Machine-learning estimates, not calculations

Ti₃Al(101̄0) [P6₃/mmc] on top of AuZn(110) [Pm3̄m] by ML-predicted r2SCAN+rVV10 -> interface separation energy 3.34 J m-2
Mo₅Si₃(101) [I4/mcm] on top of SbI₃(101̄1) [R3̄] by ML-predicted r2SCAN+rVV10 (remark: this method failed a lab check: work of separation) -> interface separation energy 2.02 J m-2
I4/mmm In(101) on P21/c MoO2(010) by ML-predicted r2SCAN+rVV10 -> interface separation energy 0.86 J m-2
CdSe(101̄0) [P6₃mc] on top of Dy₂O₂Te(101) [I4/mmm] by ML-predicted r2SCAN+rVV10 -> interface separation energy 0.59 J m-2
Ni(100) [Fm3̄m] on top of NbSe₃(001) [P2₁/m] by ML-predicted r2SCAN+rVV10 -> interface separation energy 2.35 J m-2
NdCd(100) [Pm3̄m] on top of ZrPtGe(100) [Pnma] by ML-predicted r2SCAN+rVV10 -> interface separation energy 3.7 J m-2
Sc₅Si₃(0001) [P6₃/mcm] on top of Pt₂Si₃(0001) [P6₃/mmc] by ML-predicted r2SCAN+rVV10 -> interface separation energy 3.18 J m-2
Pm-3m LuMg(110) on Fm-3m TiC(100) by ML-predicted r2SCAN+rVV10 -> interface separation energy 2.92 J m-2